These calculated values have been blurred a little, so none is exact

approximate HSE06 predicts that Cl on Se's site next to a vacancy of Se in zinc-blende ZnSe (F-43m) (remark: the host may rearrange around Cl_Se–v_Se(+1)) has a binding energy (positive if they attract) (Cl_Se(+1) + v_Se(0) → Cl_Se–v_Se(+1)) of 0.32 eV.

approximate HSE06 gives a nitrogen–yttrium defect pair (N_{O}–Y_{Ti}) in anatase titanium dioxide (I41/amd, tetragonal) (remark: N_O–Y_Ti(+4) has rearranged away from the named sites; N_O–Y_Ti(+4) may not be converged; the host may rearrange around N_O–Y_Ti(+4)) a transition level above valence band (+4/+1) of 1.93 eV.

approximate HSE06 gives a germanium–hydrogen defect pair (Ge_{Si}–H_{i}) in beta-silicon nitride (P63/m, hexagonal) (remark: some electrons of Ge_Si–H_i(-3) may be the host's own) a transition level above valence band (-1/-3) of 5.86 eV.

approximate r2SCAN gives Ti migration by the interstitial mechanism in HfO2 (P21/c) (monoclinic, charge +4) a migration barrier (along [1 0 1]) of 2.31 eV.

approximate HSE06 gives a vacancy–hydrogen defect pair (Vac_{Ga}–H_{i}) in ZB gallium arsenide (remark: v_Ga–H_i can rearrange into a lower defect; v_Ga can rearrange into a lower defect) a binding energy (positive if they attract) (between neutral defects) of 2.63 eV.

approximate HSE06 predicts that a carbon–fluorine defect pair (C_{Si}–F_{i}) in low quartz (silica) (remark: some electrons of C_Si–F_i(-3) may be the host's own; C_Si–F_i(-3) may not be converged; C_Si–F_i can rearrange into a lower defect) has a transition level above valence band (-2/-3) of 7.34 eV.

approximate HSE06 gives a chlorine–oxygen defect pair (Cl_{C}–O_{i}) in 4H-silicon carbide a transition level above valence band (0/-1) of 3.23 eV.

approximate HSE06 gives an oxygen–vacancy defect pair (O_{As}–Vac_{As}) in zinc-blende aluminum arsenide (F-43m, cubic) (remark: the host may rearrange around O_As–v_As(0); O_As–v_As can rearrange into a lower defect) a binding energy (positive if they attract) (Fermi level at mid-gap) of 0.67 eV.

approximate r2SCAN gives Pt migration by the interstitial mechanism in MgO (Fm-3m) (rock-salt, charge +2) a migration barrier (in all three dimensions) of 1.11 eV.

approximate HSE06 gives a zinc–zirconium defect pair (Zn_{Al}–Zr_{Al}) in α-alumina (R-3c, rhombohedral) a transition level above valence band (+1/0) of 0.51 eV.

approximate r2SCAN predicts that N migration by the interstitial mechanism in ZnS (F-43m) (zinc-blende, charge +1, unpaired electrons: 2) (remark: If the spin changes on the way, to 0 unpaired electrons, the barrier in r2SCAN could be as low as 1.32 eV; If the spin changes on the way, to 0 unpaired electrons, the barrier in HSE06 could be as low as 1.35 eV; In r2SCAN, in the smaller cell, this record's own spin lies at only 1.59 eV at the highest saddle of the path with 0 unpaired electrons) has a migration barrier (in all three dimensions) of 1.8 eV.

approximate HSE06 predicts that a magnesium–hydrogen defect pair (Mg_{C}–H_{i}) in diamond (carbon) (remark: at or just beyond a band edge in HSE06) has a transition level below conduction band (+2/+1) of 5.02 eV.